# Machine-learning estimates for known or invented materials

Calculations on SrAu2Te2 (P-3m1) with ML-r2SCAN meta-GGA yield a resistivity at 300 K of 64 μΩ cm.